Learned estimates of DFT results for real and hypothetical materials (not simulated directly):

With ML-PBEsol+U, we obtain for MnPS3 (space group C2/m, no. 12) a ΣI_IR of 1648 km/mol.

Calculations on KLa2CuS4 (space group C2/c, no. 15) with ML-DFT (r2SCAN) yield a ΣI_IR of 3105 km/mol.

With ML-r²SCAN+rVV10 and r²SCAN, we obtain for alpha-BaB2O4 a ΣI_IR of 5352 km/mol.

With ML-r²SCAN+U and HSE06, we obtain for Ni(SbF4)2 (space group Pnma, no. 62) a ΣI_IR of 3330 km/mol.